Task: estimate the ML-HSE06 hybrid DFT result for CdNb2O6 (cadmium metaniobate) in Immm.
Answer: formation energy from the elements -2.38 eV atom⁻¹

Task: estimate the ML-r²SCAN+rVV10 result for a (301) slab of Pt2Co4Hf7 in I4/mmm.
Answer: E_vac − EF 4.12 eV

Q: What does ML-r²SCAN+rVV10 give for Sr2SnHg4Sb2Te4 in C2/m?
A: The CBM effective mass is 0.186 m_0.

Task: estimate the ML-r2SCAN meta-GGA result for Ca2SrTeO6 in C2/m.
Answer: estimated VBM–CBM gap 3.97 eV

Q: What does an ML model of the study of adsorption in HSE06 (starting from r²SCAN's structures) give for a (0001) slab of Ga5CrNb12C6 in P-62m?
A: The O adsorption energy (HSE06) is -2.45 eV.

Task: estimate the ML-r2SCAN meta-GGA result for glassy B36Ni35Cu29 (remark: a learned potential made the glass).
Answer: formation energy E_f -0.01 eV atom⁻¹

Q: What does ML-r²SCAN+rVV10 with HSE06 band edges give for Pm-3m HoTl(100) on F-43m CdTe(110) (remark: this method failed a lab check; 4f levels left out)?
A: The barrier height ΦBn is 0.00 eV.

Task: estimate the ML-HSE06 hybrid DFT result for Nb12Al3GaN24 in P21/m.
Answer: ε∞ 9.6

Q: What does ML-r2SCAN meta-GGA give for Sm on α-Ga2O3(0001)?
A: The interfacial energy per unit area (γ_int) is -6.69 J/m^2.

Task: estimate the ML-r2SCAN meta-GGA result for SiGe2Mo2O12 in C2/c.
Answer: ε∞ 4.08

Task: estimate the ML-r²SCAN+rVV10 result for a (001) slab of In2K4O in P21/m.
Answer: E_vac − EF 2.14 eV

Task: estimate the ML-r2SCAN meta-GGA result for FeWC6 in P4/mmm.
Answer: formation energy from the elements 0.26 eV atom⁻¹

Q: What does ML-r²SCAN+rVV10 with HSE06 band edges give for Im-3m Fe(100) on C2/c SrB4S7(100) (remark: this method failed a lab check)?
A: The barrier height ΦBn is 1.41 eV.

Q: What does ML-HSE06 hybrid DFT give for anti-Ruddlesden-Popper Bi2Ba4O?
A: The ε∞ is 8.5.

Task: estimate the ML-r²SCAN+rVV10 with HSE06 band edges result for Cmce LaOS(201) on F-43m BAs(110).
Answer: valence band discontinuity ΔEv (positive if higher in the film) -0.47 eV

Task: estimate the ML-DD-RSH-CAM with spin-orbit coupling result for Ca4Sc7In2Ag7Te19 in P-1.
Answer: estimated VBM–CBM gap 0.89 eV

Q: What does ML-r2SCAN meta-GGA give for the silicon(001)–ScRh interface, with segregated Cl?
A: The interfacial energy per unit area (γ_int) is 0.27 J/m^2.

Task: estimate the ML-HSE06 hybrid DFT result for Sc2O3/Y2O3-doped SiO2 glass (10.9 mol% Sc2O3 and 3.4 mol% Y2O3) (remark: a learned potential made the glass).
Answer: estimated bandgap energy with band tails included 5.79 eV

Q: What does ML-r2SCAN meta-GGA give for crystalline Ti3CaC4 on amorphous HfO2 (remark: a learned potential made the glass; this method failed a lab check)?
A: The EWF is 3.43 eV.

Task: estimate the ML-HSE06 hybrid DFT result for ZnY2Ca2Te2H8 in Cc.
Answer: estimated VBM–CBM gap 2.37 eV

Q: What does ML-r2SCAN meta-GGA give for MgO-SiO2-Al2O3 glass (35.6 mol% SiO2 and 11.1 mol% Al2O3, balance MgO) (remark: a learned potential made the glass)?
A: The energy of formation is -2.96 eV atom⁻¹.

Q: What does ML-r²SCAN+rVV10 give for a (10-10) slab of ordered Mg0.2Cd0.8S in P3m1 (from the bulk band edges)?
A: The ionization potential is 6.31 eV.

Q: What does ML-r2SCAN meta-GGA give for Pt3In5 in C2/m?
A: The bulk modulus B is 113 GPa.

Task: estimate the ML-r2SCAN meta-GGA result for Sr3In on amorphous SiO2 (remark: a learned potential made the glass).
Answer: unrelaxed work of adhesion 2.72 J/m^2